Estimates, from a fitted model

Columns: ML-estimated E_g [eV]; ML-estimated thermal conductivity [W/m·K]; ML-estimated modulus of elasticity [GPa]; ML-estimated dielectric constant; ML-estimated bulk modulus [GPa]
Gd8Ge2Au3I15 | 1.20 0.59 33.4 12.1 28
CsLi0.5Na0.5MoO4 | 4.40 1.31 35.1 6.8 27
Eu0.9Sr0.1HfS3 | 1.31 1.30 95 25.6 73
Pb0.1Si0.9O2 | 4.97 3.60 90 6.0 49
Al0.1Ga4In0.9Sb5 | 0.61 6.7 74 16.1 55
Hg4Mg0.03Cd0.97GaInTe8 | 0.75 0.59 37.3 16.0 34
Bi0.07Sb1.93Se2.73S0.27 | 1.12 0.70 35.7 88 31
Mn2Ga2O7 | 2.04 5.2 250 15.8 220